A fitted model's guesses for possibly hypothetical materials.

formula & space group & system & functional & surface energy σ [J/m²] \\
\hline
SrLa2Ti15SnTe5 & P-3m1 & (0001) surface & ML-r²SCAN & 0.48 \\
BaZnB$_{2}$O$_{5}$ & C2 & (101) face & ML-r²SCAN & 0.67 \\
GdPaHf$_{6}$O$_{16}$ & P1 & (210) face & ML-r²SCAN & 1.28 \\
AgCuTa$_{2}$Te$_{6}$ & C2/m & (001) face & ML-r²SCAN & 0.13 \\
Y$_{2}$Zn$_{5}$C & Cmcm & (010) face & ML-r²SCAN & 1.29 \\
Ni6PtCu & P4/mmm & (112) surface & ML-r²SCAN & 1.95 \\
Mg$_{5}$Ag & P-6m2 & (11-20) face & ML-r2SCAN+rVV10 & 0.85 \\
YTe$_{2}$P$_{2}$ & I4/mmm & (001) face & ML-r²SCAN & 0.12 \\
CrMn$_{2}$Pd & P4/mmm & (111) face & ML-r²SCAN & 1.64 \\
Tl3TaSe4 & I-43m & (411) surface & ML-r2SCAN+rVV10 & 0.30 \\
InAu$_{4}$S$_{2}$N$_{7}$ & Cmc2$_{1}$ & (100) face & ML-r²SCAN & 0.32 \\
LiIn$_{12}$Bi$_{5}$ & P4mm & (111) face & ML-r2SCAN+rVV10 & 0.50 \\